Calculated results with some random noise added

approximate HSE06 run on m-zirconium oxide, complex of an O vacancy defect and Zr-site Y (VO–YZr) finished: Eb ((Y_Zr–Vac_O)• from Y_Zr′ + Vac_O••, positive = bound) = 0.76 eV
approximate HSE06 run on o-hafnium dioxide in Pca21, complex of a Hf vacancy defect and Hf-site Si (VHf–SiHf) (remark: the host may rearrange around Si_Hf–v_Hf(-2); v_Hf can rearrange into a lower defect) finished: Eb ((Si_Hf–Vac_Hf)′′ from Si_Hf× + Vac_Hf′′, positive = bound) = 1.35 eV